Values estimated by a neural network for possibly hypothetical materials

We ran ML-r2SCAN with HSE06's shift on glassy SiMgOxNy (Si:Mg = 94:6, O:N = 87:13) (remark: a learned potential made the glass; this method failed a lab check) and found that its estimated optical band gap (Tauc) is 6.23 eV.

When amorphous Hf0.6Si0.4O2/InAs is calculated with ML-r2SCAN with hybrid band edges (remark: a learned potential made the glass; this method failed a lab check), the conduction band offset (Hf0.6Si0.4O2 relative to InAs) is 4.02 eV.

When the interface of Si0.75Ge0.25 with Si0.90625Ge0.09375 (substrate: Si0.5Ge0.5(001)) is calculated with ML-HSE06+SOC (remark: this method failed a lab check), the conduction band offset (Si0.90625Ge0.09375 relative to Si0.75Ge0.25) is -0.14 eV.

When La2MnNi9 (Cmmm) is calculated with ML-DFT (r2SCAN), the estimated band-gap energy is 0.00 eV.

We ran ML-HSE06+SOC on the interface of In0.125Ga0.875As0.125Sb0.875 with In0.1875Ga0.8125As0.625P0.375 (substrate: AlAs0.25Sb0.75(001)) (remark: this method failed a lab check) and found that its conduction band offset (In0.1875Ga0.8125As0.625P0.375 relative to In0.125Ga0.875As0.125Sb0.875) is -0.40 eV.

When tetragonal Al3Pd12V (P4/mmm) is calculated with ML-DFT (PBEsol), the modulus of elasticity in shear is 69 GPa.

When AgIr (P63/mmc) is calculated with ML-r2SCAN+rVV10, the modulus of elasticity in shear is 70 GPa.

We ran ML-DFT (r2SCAN) on the (001) surface of Fe3Au4In (I4/mmm) and found that its work function is 4.40 eV.